Approximate values: calculated results with some random noise added.

Our approximate r2SCAN+rVV10 with HSE06 band edges estimate of the barrier height for electrons going from the bottom layer to the top layer for GaSe on HfSeS is 1.4 eV.
When the BN/phosphorene vdW heterojunction is treated with approximate r2SCAN+rVV10 with HSE06 band edges, the barrier height for electrons going from the bottom layer to the top layer is 2.67 eV.
Method: approximate r2SCAN+rVV10 with HSE06 band edges; property: barrier height for electrons going from the bottom layer to the top layer; structure: the WS2/SnSe2 vdW heterojunction; value: 1.36 eV.
Applied to PtTe2 on ZnPS3, approximate r2SCAN+rVV10 with HSE06 band edges gives the barrier height for electrons going from the bottom layer to the top layer as about -0.60 eV.
The entry for BiI3 on PtSeTe records the approximate r2SCAN+rVV10 with HSE06 band edges barrier height for electrons going from the bottom layer to the top layer as -1.2 eV.
The barrier height for electrons going from the bottom layer to the top layer for the InOBr/phosphorene vdW heterojunction, according to approximate r2SCAN+rVV10 with HSE06 band edges, is -0.67 eV.
If you need the barrier height for electrons going from the bottom layer to the top layer for the WSi2N4/phosphorene vdW heterojunction, approximate r2SCAN+rVV10 with HSE06 band edges gives about 0.4 eV.
The approximate r2SCAN+rVV10 with HSE06 band edges functional places the barrier height for electrons going from the bottom layer to the top layer for PtTeSe on SnS at about -0.87 eV.
System: the InSe/WTeS vdW heterojunction; functional: approximate r2SCAN+rVV10 with HSE06 band edges; barrier height for electrons going from the bottom layer to the top layer: 0.10 eV.
Based on approximate r2SCAN+rVV10 with HSE06 band edges, the barrier height for electrons going from the bottom layer to the top layer for the HfSe2/HfSeS vdW heterojunction is estimated at about -0.05 eV.
For reference, the approximate r2SCAN+rVV10 with HSE06 band edges barrier height for electrons going from the bottom layer to the top layer for the LaOCl/CdCl2 vdW heterojunction is about 1.98 eV.
The predicted barrier height for electrons going from the bottom layer to the top layer for the WSTe/PdS2 vdW heterojunction, using approximate r2SCAN+rVV10 with HSE06 band edges, is about 0.96 eV.
The short answer is that the approximate r2SCAN+rVV10 with HSE06 band edges barrier height for electrons going from the bottom layer to the top layer for the SnS/MoTeSe vdW heterojunction is 1.31 eV.
Using approximate r2SCAN+rVV10 with HSE06 band edges, we find that the barrier height for electrons going from the bottom layer to the top layer for the HfNI/PtSTe vdW heterojunction is -0.02 eV.
